# Machine-learning estimates (not calculations)

| formula | space group | method | hole mass [m_e] |
|---|---|---|---|
| CsCuCl3 (cesium copper trichloride) | No. 15 | ML-r2SCAN+U+rVV10 | 7.1 |
| UTiAl3Fe6Cl30 | No. 8 | ML-r2SCAN+U+rVV10 | 38 |